Estimated by a model fitted to DFT

Crystal & Theory & Remark & Ideal work of separation [J m⁻²] \\
\hline
NiSi (001)/SrCO$_3$ (101) junction & ML-r2SCAN+rVV10 & this method failed a lab check: work of separation & 0.76 \\
MgPd (111)/Mo$_2$N (100) junction & ML-r2SCAN+rVV10 & - & 3.12 \\
BAs (110)/PbZrO$_3$ (100) junction & ML-r2SCAN+rVV10 & - & 0.71 \\
Pt (001) in contact with Sb$_2$O$_3$ (100) & ML-r2SCAN+rVV10 & this method failed a lab check: a work of adhesion's change between two substrates & 0.98 \\
ThIr$_5$ (11$\bar{2}$1)/La$_2$O$_2$Te (101) junction & ML-r2SCAN+rVV10 & this method failed a lab check: work of separation & 1.78 \\
CrGeTe$_3$ (0001)/LaOF (101) junction & ML-r2SCAN+rVV10 & - & 0.43 \\
LuIr$_2$ (111)/ErMg (110) junction & ML-r2SCAN+rVV10 & - & 3.9 \\
P-62m TaN(10-11) on Fm-3m Ag(111) & ML-r2SCAN+rVV10 & - & 1.89 \\